MgSiN2 (100) covered by cubic CdS (110); ML-r2SCAN+rVV10 (remark: this method failed a lab check); work of interfacial separation: 1.01 J m⁻²
rhombohedral MoS2 (0001) covered by LaZn (111); ML-r2SCAN+rVV10 (remark: this method failed a lab check); work of interfacial separation: 1.27 J m⁻²
Ru (10-10) covered by Fe3Al2Si4 (010), coincidence cell 3; ML-r2SCAN+rVV10 (remark: this method failed a lab check); work of interfacial separation: 4.90 J m⁻²
NdNbO4 (010) covered by Nb4AlC3 (0001); ML-r2SCAN+rVV10 (remark: this method failed a lab check); work of interfacial separation: 1.85 J m⁻²
HfS2 (0001) covered by SrCl2 (110); ML-r2SCAN+rVV10 (remark: this method failed a lab check); work of interfacial separation: 0.23 J m⁻²
SnS2 (0001) covered by CuAlS2 (101); ML-r2SCAN+rVV10 (remark: this method failed a lab check); work of interfacial separation: 0.26 J m⁻²
LiF (100) covered by Ni3S2 (10-11); ML-r2SCAN+rVV10 (remark: this method failed a lab check); work of interfacial separation: 0.31 J m⁻²
polar orthorhombic ZrO2 (210) covered by B6O (10-11); ML-r2SCAN+rVV10 (remark: this method failed a lab check); work of interfacial separation: 2.65 J m⁻²
NaBiO3 (0001) covered by Pt (111); ML-r2SCAN+rVV10 (remark: this method failed a lab check); work of interfacial separation: 0.97 J m⁻²
AuZn (110) covered by CdP2 (100); ML-r2SCAN+rVV10 (remark: this method failed a lab check); work of interfacial separation: 1.17 J m⁻²
Fm-3m SrF2(110) on Fd-3m Gd2Ti2O7(110); ML-r2SCAN+rVV10 (remark: this method failed a lab check); work of interfacial separation: 0.88 J m⁻²
rhombohedral Al2O3 (0001) covered by GeS (001); ML-r2SCAN+rVV10 (remark: this method failed a lab check); work of interfacial separation: 0.66 J m⁻²